At the ML-DFT-r2SCAN level, Mg3GaSn2 (space group C2/c) shows a fraction of daylight transmitted by a 10-nm-thick film of 12 %.
At the ML-DFT-r2SCAN level, BCo6Al5 (space group Cmmm, no. 65) shows a fraction of daylight transmitted by a 10-nm-thick film of 29 %.
According to ML-DFT-r2SCAN, Ti5GeSi2 (space group Cmcm, no. 63) has a fraction of daylight transmitted by a 10-nm-thick film of 26 %.
According to ML-DFT-r2SCAN, Y2MgGa2 (space group Cmmm, no. 65) has a fraction of daylight transmitted by a 10-nm-thick film of 30 %.
According to ML-DFT-r2SCAN, CaY2O2 (space group I4/mmm, no. 139) has a fraction of daylight transmitted by a 10-nm-thick film of 74 %.
According to ML-DFT-r2SCAN, Y2HfScH9Pd (space group Cmcm, no. 63) has a fraction of daylight transmitted by a 10-nm-thick film of 44 %.
At the ML-DFT-r2SCAN level, Hf6MnFe5 (space group Immm, no. 71) shows a fraction of daylight transmitted by a 10-nm-thick film of 16 %.
According to ML-DFT-r2SCAN, BaSnAl4 (space group Pmma) has a fraction of daylight transmitted by a 10-nm-thick film of 14 %.